Surrogate-model predictions

| Formula | Symmetry | Case | Functional | Result |
|---|---|---|---|---|
| monoclinic HfO2 | - | Ag on Hf's site next to N on O's site | surrogate HSE06 | fixed-charge binding energy for Ag_Hf(-1) + N_O(+3) → Ag_Hf–N_O(+2) 3.5 eV |
| α-GaN | - | complex of one Cr atom in an interstitial position and one Y atom in place of a host Ga atom at nearest-neighbour separation | ML-HSE06 | binding energy, neutral complex from neutral partners 0.32 eV |
| diamond cubic Si | Fd-3m | interstitial Mn directly beside a single Cr interstitial | ML-estimated HSE06 | energy lowering upon pairing, Cr_i(+1) + Mn_i(+1) → Cr_i–Mn_i(+2) 0.35 eV |